Estimated by a model fitted to DFT

Q: What does ML-predicted HSE give for the Mn_i–Fe_i center in Si (remark: shallow levels aren't counted)?
A: The E(+1/+2) - E_VBM is 0.34 eV.

Task: estimate the ML-estimated HSE result for the Mg–vacancy pair moving on the C sublattice in SiC (F-43m, cubic) (3C, q = -2).
Answer: migration barrier 4.83 eV

Q: What does ML-predicted r²SCAN give for Te migration by the vacancy mechanism in Y3Al5O12 (Ia-3d) (garnet, on O's site, paired with a vacancy of O, charge +2)?
A: The migration barrier is 2.62 eV.

Task: estimate the ML-HSE result for the V_Ge–Lu_Si center in zincblende SiGe (ordered alloy phase).
Answer: pairing energy (positive if bound) for Lu_Si⁺¹ + V_Ge⁰ -> (Lu_Si–V_Ge)⁺¹ 2.29 eV

Q: What does ML-estimated r²SCAN give for F diffusing interstitially in Ta (Im-3m, cubic) (bcc)?
A: The migration barrier is 0.79 eV.

Task: estimate the ML-estimated HSE result for the Y_Zr–Mg_Zr center in monoclinic ZrO2 (P21/c, monoclinic).
Answer: pairing energy (positive if bound) for neutral defects 0.94 eV

Task: estimate the surrogate HSE result for the Si_Zn–Al_Ga center in InGaZnO4 (P2/m, monoclinic) (ordered alloy phase).
Answer: pairing energy (positive if bound) for p-type limit, E_F = E_v 0.01 eV

Q: What does ML-estimated r²SCAN give for Au diffusing interstitially in Ga2O3 (C2/m, monoclinic) (β-phase, q = +3)?
A: The migration barrier is 1.07 eV.